Compound	Space group	System	Method	Remark	Result
Cd2InNbO6	P2_1/c, #14	-	ML-DFT-r2SCAN	-	hole mass 4 m_e
Mg2VO4Cl	Pbcm	interstitial Mg	ML-r²SCAN with HSE06 band edges	further charges may be stable	transition level above valence band (+1/0) 4.0 eV